Formula, Method, Remark, Work of separation [J/m²]
"Fm-3m LiI(100) on I-42d CuAlTe2(001), fit 2", ML-r2SCAN+rVV10, this method failed a lab check, 0.16
P4bm Ba2TiSi2O8 (100) covered by R-3m MgB9N (0001), ML-r2SCAN+rVV10, this method failed a lab check, 1.24
F-43m CdS (110) covered by Cmce LaOS (201), ML-r2SCAN+rVV10, this method failed a lab check, 0.77
"Fm-3m KCl (100) covered by I-42m Ag2BaGeS4 (001), fit 2", ML-r2SCAN+rVV10, this method failed a lab check, 0.26
F-43m BP (110) covered by Fm-3m BaF2 (110), ML-r2SCAN+rVV10, this method failed a lab check, 0.23
"Ama2 Sr2GeSe4 (010) covered by Pm-3m MgAu (110), fit 2", ML-r2SCAN+rVV10, this method failed a lab check, 0.73
Cmcm BaCu4S3 (010) covered by P4/mmm NbRu (111), ML-r2SCAN+rVV10, this method failed a lab check, 2.33
I4/mmm MoSi2 (001) covered by Cmcm LaRh (010), ML-r2SCAN+rVV10, this method failed a lab check, 2.66
C2/c SrSiO3 (10-1) covered by P-62m Pt2Ge (10-10), ML-r2SCAN+rVV10, this method failed a lab check, 0.79
Pnma SrCaGe(100) on Fd-3m LaPt2(111), ML-r2SCAN+rVV10, this method failed a lab check, 1.98
Im-3m Ta (110) covered by Pm-3m LiTl (110), ML-r2SCAN+rVV10, this method failed a lab check, 2.40
"P-3m1 PtTe2(0001) on R-3 Y6WO12(01-12), fit 2", ML-r2SCAN+rVV10, this method failed a lab check, 0.46
R-3c MgCO3 (10-14) covered by F-43m SiC (100), ML-r2SCAN+rVV10, this method failed a lab check, 1.28
P63/mmc WTe2 (0001) covered by Pnma LaAsTe (100), ML-r2SCAN+rVV10, this method failed a lab check, 0.47
Fm-3m ScSb(100) on Pnma SrSnO3(010), ML-r2SCAN+rVV10, this method failed a lab check, 1.84
I41/a CaWO4 (001) covered by Fm-3m ThGe (100), ML-r2SCAN+rVV10, this method failed a lab check, 0.84